Machine-learning estimates, not calculations

Crystal & Functional & Interface separation energy [J m-2] \\
\hline
hexagonal YB2(11-20) grown on cubic PrH2(111) & ML-r2SCAN+rVV10 & 1.6 \\